Estimates, from a fitted model

Columns: ML-estimated fundamental gap [eV]; ML-estimated highest optical phonon frequency [cm⁻¹]
Zn0.41Cd0.59Te: 1.8 179
Sn0.85Ca0.15S: 1.2 274
La0.4Ce0.6VO4: 2.0 883
monoclinic MnNaP3C3O (P21/c, No. 14): 1.8 1628
AgGa0.98Fe0.02O2: 2.6 675
Cr2Se0.3S2.7: 0.9 379
Sc0.99Eu0.01PO4: 7.1 1105
monoclinic Hf0.4Ta0.5N0.6O1.5 (P21/c, No. 14): 2.3 908